{"formula": "melt-quenched amorphous 93ZrO2–7TiO2 (mol%)", "xc": "ML-r²SCAN+rVV10", "remark": "a learned potential made the glass", "volumetric mass density [g/cm³]": 5.43}
{"formula": "melt-quenched amorphous BiO0.75N0.5", "xc": "ML-r²SCAN+rVV10", "remark": "a learned potential made the glass", "volumetric mass density [g/cm³]": 7.98}
{"formula": "melt-quenched amorphous 62SiO2–34SrO–4ZnO (mol%)", "xc": "ML-r²SCAN+rVV10", "remark": "a learned potential made the glass", "volumetric mass density [g/cm³]": 3.28}
{"formula": "melt-quenched amorphous 66SiO2–21TiO2–13ZnO (mol%)", "xc": "ML-r²SCAN+rVV10", "remark": "a learned potential made the glass", "volumetric mass density [g/cm³]": 2.73}
{"formula": "amorphous Mg77P23", "xc": "ML-r²SCAN", "remark": "a learned potential made the glass", "volumetric mass density [g/cm³]": 2.12}
{"formula": "amorphous Sn65Te35", "xc": "ML-r²SCAN+rVV10", "remark": "a learned potential made the glass", "volumetric mass density [g/cm³]": 5.99}
{"formula": "amorphous As38Te6Se56", "xc": "ML-r²SCAN+rVV10", "remark": "a learned potential made the glass", "volumetric mass density [g/cm³]": 4.51}
{"formula": "amorphous Si64Hf36 oxide", "xc": "ML-r²SCAN+rVV10", "remark": "a learned potential made the glass", "volumetric mass density [g/cm³]": 4.48}